Calculated results with some random noise added

{"formula": "4H-SiC", "sg": "P63mc", "case": "Si on C's site next to a vacancy of C", "xc": "approximate hybrid DFT (HSE06)", "remark": "Si_C–v_C can rearrange into a lower defect", "donor ionization energy (1+/0) [eV]": 2.03}
{"formula": "beta-Ga₂O₃", "sg": "C2/m", "case": "V_O-Hᵢ", "xc": "approximate hybrid DFT (HSE06)", "remark": "the atom fills the vacancy", "E(3+/1+) - E_VBM [eV]": 2.25}
{"formula": "bixbyite In₂O₃", "case": "Si_In-Ti_In", "xc": "approximate hybrid DFT (HSE06)", "binding energy ((Si_In–Ti_In)²⁺ from Si_In¹⁺ + Ti_In¹⁺, isolated defects minus complex) [eV]": -0.16}
{"formula": "m-HfO₂", "case": "N_O-Nb_Hf", "xc": "approximate hybrid DFT (HSE06)", "remark": "the host may rearrange around N_O–Nb_Hf(+4)", "E(4+/3+) - E_VBM [eV]": 1.68}
{"formula": "HfSiO4", "sg": "I41/amd", "case": "F on O's site next to Ti on Hf's site", "xc": "approximate hybrid DFT (HSE06)", "E(1+/0) - E_VBM [eV]": 2.78}
{"formula": "ZrHfO₄", "sg": "Pc", "case": "Sc_Hf-Ti_Hf, modeled as an ordered alloy", "xc": "approximate hybrid DFT (HSE06)", "remark": "the host may rearrange around Sc_Hf–Ti_Hf(+1); the host may rearrange around Sc_Hf–Ti_Hf(+2)", "E_CBM - E(2+/1+) [eV]": 4.48}
{"formula": "AlN", "case": "Y_Al-Hᵢ", "xc": "approximate hybrid DFT (HSE06)", "binding energy ((Y_Al–Hᵢ)¹⁻ from Y_Al⁰ + Hᵢ¹⁻, isolated defects minus complex) [eV]": 0.92}
{"formula": "bulk 2H-WSe₂", "case": "Sn hopping between interstitial positions, q=+2", "xc": "approximate DFT (r2SCAN)", "remark": "r2SCAN's barrier changed by -0.26 eV from the smaller supercell to the larger, so it may not be converged in the cell's size", "ΔEm for migration in the (0 0 1) plane [eV]": 0.92}